Estimates, from a fitted model

Columns: ML-estimated band-gap energy [eV]; ML-estimated heat of formation [eV/atom]; ML-estimated volume per atom [Å³]
Ca₀.₂₇Mg₂.₇₃SbN 1.1, -0.79, 17.4
RbZnDyO3 (Cmcm) 4.3, -2.6, 15.8
TiTbBaRbS₅ 2.0, -2.0, 26
Cd₂GeSiSb₄ (#82) 0.49, -0.03, 30
Zn₀.₀₉Ni₂.₉₁As₂O₈ (#64) 3.7, -1.4, 10.6
PbBi₀.₆Sb₁.₄Te₄ 0.22, -0.20, 32
P₂AgB₃O₁₀ 4.8, -2.4, 11.3
Cs₀.₈Rb₂.₂KPbO₄ 2.3, -1.4, 23
Cs₂AgBi₀.₆Sb₀.₄Br₆ 2.1, -1.2, 36
BaBiBr₀.₀₈Cl₀.₉₂O₂ (#63) 3.6, -2.2, 22
AlMgGeH 0.9, -0.19, 16.7
I₀.₅₅Cl₀.₄₅ 1.8, -0.21, 37
KZrNaSe₃ 1.9, -1.5, 27
Lu₀.₃₂Pr₀.₆₈VO₄ 3.4, -3.1, 14.1
V₀.₉₂Ta₀.₀₈O₂ 0.64, -2.6, 10.4
Zn2PH3O6 (P21/c) 5.4, -1.8, 10.1